{"compound": "PtGaGeSe6", "space_group": "#8", "method": "ML-DFT (r2SCAN)", "formation energy [eV per atom]": -0.37}
{"compound": "Al8PdRu3Au4", "space_group": "#4", "method": "ML-DFT (r2SCAN)", "formation energy [eV per atom]": -0.61}
{"compound": "Pd2Pt3La", "space_group": "#123", "method": "ML-DFT (r2SCAN)", "formation energy [eV per atom]": -0.65}
{"compound": "LiYO2", "space_group": "#10", "method": "ML-hybrid DFT (HSE06)", "formation energy [eV per atom]": -3.00}
{"compound": "Ag2RhO2F", "space_group": "#123", "method": "ML-DFT (r2SCAN)", "formation energy [eV per atom]": -0.69}
{"compound": "Ba3HfZr4C7", "space_group": "#76", "method": "ML-DFT (r2SCAN)", "formation energy [eV per atom]": -0.41}
{"compound": "Sc9AuCN3", "space_group": "#90", "method": "ML-DFT (r2SCAN)", "formation energy [eV per atom]": -1.18}
{"compound": "Y4CoTe", "space_group": "#62", "method": "ML-r2SCAN+rVV10", "formation energy [eV per atom]": -0.56}
{"compound": "Ti4NbRu", "space_group": "#12", "method": "ML-DFT (r2SCAN)", "formation energy [eV per atom]": -0.24}
{"compound": "Pt6CuSb", "space_group": "#191", "method": "ML-DFT (r2SCAN)", "formation energy [eV per atom]": -0.11}
{"compound": "SrLi2CaC5", "space_group": "#139", "method": "ML-r2SCAN+rVV10", "formation energy [eV per atom]": -0.11}
{"compound": "Na5Au3", "space_group": "#225", "method": "ML-DFT (r2SCAN)", "formation energy [eV per atom]": -0.24}
{"compound": "C3H9SBr", "space_group": "#11", "method": "ML-r2SCAN+rVV10", "formation energy [eV per atom]": -0.24}
{"compound": "SrCa5GeS2O6", "space_group": "I4/mmm", "method": "ML-DFT (r2SCAN)", "formation energy [eV per atom]": -2.74}
{"compound": "FeRhIr3", "space_group": "#160", "method": "ML-DFT (r2SCAN)", "formation energy [eV per atom]": -0.04}
{"compound": "YGeSb", "space_group": "#63", "method": "ML-r2SCAN+rVV10", "formation energy [eV per atom]": -0.81}